ML estimates for known or invented materials (not first-principles results):

When Zn3GeO5 (space group R3m, no. 160) is calculated with ML-DFT (r2SCAN), the estimated band gap is 1.14 eV.
We ran ML-DFT (r2SCAN) on LaY3Pd2 (space group Pmc21) and found that its estimated band gap is 0.00 eV.
When VRh3P2 (space group P21) is calculated with ML-r2SCAN+rVV10, the estimated band gap is 0.00 eV.
When Y3Ga2Sn2 (space group Immm, no. 71) is calculated with ML-DFT (r2SCAN), the estimated band gap is 0.00 eV.
We ran ML-DFT (r2SCAN) on LaOs2In7 (space group I-42m, no. 121) and found that its estimated band gap is 0.00 eV.
We ran ML-r2SCAN+rVV10 on Ca2Ru3O8 (space group Cmmm, no. 65) and found that its estimated band gap is 0.14 eV.
When Zr4NbZn3 (space group I4/mcm, no. 140) is calculated with ML-DFT (r2SCAN), the estimated band gap is 0.00 eV.
We ran ML-DFT (r2SCAN) on ScRu2C3 (space group P63/mmc, no. 194) and found that its estimated band gap is 0.00 eV.
When Ba3In21Ir2Pd3 (space group P-3m1, no. 164) is calculated with ML-DFT (r2SCAN), the estimated band gap is 0.00 eV.
We ran ML-DFT (r2SCAN) on Ba2CuSe3 (space group Immm, no. 71) and found that its estimated band gap is 0.00 eV.
We ran ML-r2SCAN+rVV10 on Cu2Ge3Te4 (space group C2/m, no. 12) and found that its estimated band gap is 0.12 eV.
We ran ML-DFT (r2SCAN) on Sr3In3Sn2 (space group Cmcm, no. 63) and found that its estimated band gap is 0.00 eV.
When Sr2GaPt4Sb3 (space group P2) is calculated with ML-DFT (r2SCAN), the estimated band gap is 0.00 eV.
We ran ML-DFT (r2SCAN) on Li3Mg2ZnBr3F6 (space group C2/c, no. 15) and found that its estimated band gap is 4.77 eV.
When C16H8S3 (space group Pmn21, no. 31) is calculated with ML-r2SCAN+rVV10, the estimated band gap is 1.86 eV.
We ran ML-DFT (r2SCAN) on Ca2GeS4 (space group Ama2, no. 40) and found that its estimated band gap is 2.98 eV.
We ran ML-r2SCAN+rVV10 on HfO2(NO2)(NO3) (space group R-3m) and found that its estimated band gap is 3.26 eV.
When SrCa4Mg5 (space group P4/mmm, no. 123) is calculated with ML-DFT (r2SCAN), the estimated band gap is 0.00 eV.
When Ca4ScPd5 (space group P4/mmm, no. 123) is calculated with ML-DFT (r2SCAN), the estimated band gap is 0.00 eV.
When Sr3GaTaO7 (space group I4mm, no. 107) is calculated with ML-r2SCAN+U, the estimated band gap is 2.94 eV.
We ran ML-r2SCAN+rVV10 on La8Sn3GeTe4 (space group R-3m, no. 166) and found that its estimated band gap is 0.00 eV.
When Co4NiCu4 (space group P63/mmc) is calculated with ML-DFT (r2SCAN), the estimated band gap is 0.00 eV.
We ran ML-DFT (r2SCAN) on TaNb3Sn4Ir2Rh2 (space group P1, no. 1) and found that its estimated band gap is 0.79 eV.
We ran ML-DFT (r2SCAN) on ScPt2Zn (space group Fm-3m, no. 225) and found that its estimated band gap is 0.00 eV.